ML-r²SCAN+rVV10 gives Sn$_{0.74}$Zn$_{0.17}$W$_{0.09}$O$_{1.92}$ glass (remark: a learned potential made the glass) an elastic modulus of 115 GPa. ML-r²SCAN with HSE06 band edges predicts that the TaAl$_3$/c-BN(001) contact (remark: this method failed a lab check) has an electron Schottky barrier of 2.99 eV. ML-DFT-r2SCAN predicts that Ni$_5$Co$_5$SrB$_5$As (R$\bar{3}$m, #166) has a formation energy per atom of -0.27 eV atom⁻¹. ML-DFT-r2SCAN predicts that Ni$_6$ZrHf (P6$_3$/mmc, #194) has a bulk modulus K of 196 GPa.